Estimated by a model fitted to DFT

crystal	space group	system	functional	result
4H-SiC	P6_3mc	defect pair of Na substituting for C and a Si-on-C antisite defect	ML-predicted HSE06	binding energy for neutral pair from neutral constituents (energy released on pairing) 0.94 eV
monoclinic HfO2	P2_1/c	defect pair of Ba substituting for Hf and interstitial O	ML-estimated HSE06	binding energy for Fermi energy at the conduction band edge (energy released on pairing) 0.04 eV